Source of all values: a machine-learned model estimating the named method's output, not calculations or measurements. Some random noise has been added.

Surrogate r²SCAN predicts the minimum segregation energy (interface minus semiconductor interior, at the most favourable site) for an interstitial zirconium atom at the YAu/Si(110) interface (remark: an idealized interface) to be about -1.5 eV.
For an interstitial palladium atom where a-Sn0.6Zn0.4O1.6 meets Si(001) (remark: an idealized interface; a learned potential made the glass), the energy of segregation (dopant at the optimal interface site minus dopant in the semiconductor) at the surrogate r²SCAN level of theory is about -0.1 eV.
[surrogate HSE06] The binding energy (neutral defects, energy released on pairing) for Re on Ti's site next to interstitial Ta in rutile TiO2 (P42/mnm) is 2.4 eV.
Surrogate r²SCAN best-site segregation energy (interface minus semiconductor interior) for the V3Ge/SiGe(110) interface with a single manganese interstitial (remark: an idealized interface): -2.5 eV.
Note on the a-Al0.6Nd0.4O1.5/Si(001) heterointerface hosting interstitial hydrogen (remark: an idealized interface; a learned potential made the glass): interfacial segregation energy (energy at the preferred interface site, taking the semiconductor interior as zero) with surrogate r²SCAN is -0.9 eV.
Question: For a pair made of a manganese-for-silicon substitution and an interstitial sulfur atom in zinc-blende GeSi (an ordered alloy), what is the pair binding energy (neutral pair from neutral constituents, positive if bound) in surrogate HSE06? Answer: about 1.52 eV.
Entry for a vacancy of In next to Ag on Ga's site in CuAu-I ordered InGaAs2 (P-4m2, an ordered alloy): surrogate HSE06 E$_b$ (neutral pair from neutral constituents, energy released on pairing) = 0.47 eV.
For the Sb(0001)-on-NaCl(001) interface carrying 8.9e14 chlorine atoms per square centimetre (remark: not checked against measurements), the relaxed work of adhesion at the surrogate r²SCAN level of theory is 0.0 J m⁻².
Surrogate r²SCAN puts the interface segregation energy for gallium at a site normally held by Ge at an interface site in the Cr3Ge/Ge(111) stack (remark: an idealized interface) at -0.8 eV.
Result for one silver atom in an interstitial position at the interface between WGe2 and Si(111) (remark: an idealized interface), surrogate r²SCAN level, solute segregation energy (energy with the dopant at its preferred interface site less that with it in the semiconductor): -1.5 eV.
Density functional theory with surrogate HSE06 puts the attachment energy (one extra neutral interstitial joining a neutral cluster, positive if bound) for diamond cubic silicon (Fd3̄m, no. 227) containing palladium at an interstitial site attached to a complex of one vacancy and four Se on adjoining lattice sites at about 0.6 eV.
